Machine-learning estimates

Ca3La2MgTa2O12 (space group P1), (100) surface; ML-r²SCAN; surface energy γ: 1.3 J/m^2
Sr3CdO4 (210) surface (space group Pmn2_1); ML-r²SCAN; surface energy γ: 0.7 J/m^2
rubidium tellurate (Rb2TeO4) (space group C2/m), (22-1) slab; ML-r²SCAN+rVV10; surface energy γ: 0.4 J/m^2
Be6B25CN2 (10-14) surface (space group R-3m); ML-r²SCAN; surface energy γ: 2.4 J/m^2
MgPd5Al2 (041) surface (space group Pbam); ML-r²SCAN; surface energy γ: 1.5 J/m^2
Rb4SnGeSe6 (101) surface (space group P-1); ML-r²SCAN+rVV10; surface energy γ: 0.2 J/m^2
Sc2ZrAlB (001) surface (space group P4/mmm); ML-r²SCAN; surface energy γ: 1.7 J/m^2
CuMgO2 (10-1) surface (space group C2/m); ML-r²SCAN+U+rVV10; surface energy γ: 1.1 J/m^2
Pd3Sb2S2 (010) surface (space group Pbam); ML-r²SCAN+rVV10; surface energy γ: 0.6 J/m^2
V2NiH6 (012) surface (space group Immm); ML-GGA-PBEsol; surface energy γ: 1.2 J/m^2
Ba2Sc2Ge2O (100) surface (space group I4/mmm); ML-r²SCAN; surface energy γ: 0.8 J/m^2
La16SiO19(SeO3)7 (001) surface (space group P1); ML-r²SCAN; surface energy γ: 0.6 J/m^2
thorium(IV) nitride (Th3N4) (space group Cmmm), (100) slab; ML-r²SCAN; surface energy γ: 1.0 J/m^2
Zr4BSb3 (space group C2/m), (31-1) surface; ML-r²SCAN; surface energy γ: 1.0 J/m^2
MgZrRuPt (311) surface (space group F-43m); ML-r²SCAN; surface energy γ: 2.1 J/m^2
CaSe (space group Fm-3m), (210) surface; ML-r²SCAN; surface energy γ: 0.7 J/m^2
Ag15Mg8InGe8S32 (10-1) surface (space group P2); ML-r²SCAN; surface energy γ: 0.4 J/m^2
HfTi12Sn3O32 (11-2) surface (space group C2); ML-r²SCAN; surface energy γ: 1.2 J/m^2
La3Hf10Pa2N15 (space group Cmcm), (001) surface; ML-r²SCAN; surface energy γ: 1.5 J/m^2
NdReSb2 (001) surface (space group P4/nmm); ML-r²SCAN; surface energy γ: 0.7 J/m^2
YSc3MnNi9Pd2 (331) surface (space group Fm-3m); ML-r²SCAN; surface energy γ: 1.9 J/m^2
Nb4PtAu2 (113) surface (space group Cmmm); ML-r²SCAN; surface energy γ: 2.0 J/m^2
PdTi15Se32 (space group R3m), (10-14) surface; ML-r²SCAN; surface energy γ: 0.3 J/m^2
Ba2Mn9BeAl17Ir3 (1-11) surface (space group P1); ML-r²SCAN; surface energy γ: 1.3 J/m^2